Rough figures, taken from calculations and perturbed at random

Task: estimate the approximate HSE06 result for the 1NN complex of one F atom in place of a host O atom with interstitial H in o-HfO2 in Pca21.
Answer: fixed-charge binding energy (q = +2) -0.28 eV